Surrogate-model predictions for materials that may not exist (not calculations):

Within ML-r2SCAN shifted to the HSE06 gap, LaP5O14 (C2/c) is found to have an optical absorption edge at 1 μm⁻¹ (direct transitions only) of 7.82 eV.
Within ML-r2SCAN+rVV10 shifted to the HSE06 gap, Ba5Sr5Te2S8 (P2_1/m) is found to have an optical absorption edge at 1 μm⁻¹ (direct transitions only) of 2.95 eV.
Rb2TcO4 (C2/m) was studied in ML-r2SCAN shifted to the HSE06 gap, where its optical absorption edge at 1 μm⁻¹ (direct transitions only) equals 2.09 eV.
Within ML-r2SCAN+rVV10 shifted to the HSE06 gap, KSi3P2 (C2/m) is found to have an optical absorption edge at 1 μm⁻¹ (direct transitions only) of 2.04 eV.